Estimated by a model fitted to DFT

When Fm-3m Cu(110) on P-3m1 Ni2In3(10-10) is calculated with ML-predicted r2SCAN+rVV10, the ideal work of separation is 2.99 J m⁻².
We ran ML-predicted r2SCAN+rVV10 on TaN(11-20) [P-6m2] deposited on cubic CoSi2(110) and found that its ideal work of separation is 3.25 J m⁻².